Estimated by a model fitted to DFT

With ML-estimated DFT-HSE06, we obtain for N on C's site next to interstitial Mn in 3C-SiC (F-43m) (remark: shallow levels aren't counted) a transition level above valence band (+3/+2) of 0.37 eV.
With ML-predicted DFT-HSE06, we obtain for the niobium–tungsten complex (Nb_Hf–W_Hf) in monoclinic hafnium oxide (P21/c) a binding energy (positive if they attract) (Nb_Hf(-1) + W_Hf(-1) → Nb_Hf–W_Hf(-2)) of -0.12 eV.